Estimated by a model fitted to DFT

At the ML-estimated HSE06 level, an O atom at an interstitial site beside substitutional Ga on the Hf sublattice in HfZrO4 (Pc) (an ordered alloy) shows a binding energy (positive if they attract) (between neutral defects) of 0.85 eV.
At the ML-estimated HSE06 level, the Cu interstitial adjacent to the Be interstitial in α-quartz SiO2 (P3221) shows a charge-conserving binding energy for Be_i(+2) + Cu_i(+1) → Be_i–Cu_i(+3) of -1.59 eV.
According to ML-estimated HSE06, In on Ge's site next to Zn on Ge's site in germanium has a binding energy (positive if they attract) (between neutral defects) of 0.06 eV.
At the surrogate r2SCAN level, the +3 state of interstitially diffusing Nb in SnO (tetragonal) shows an activation energy for migration of 0.97 eV.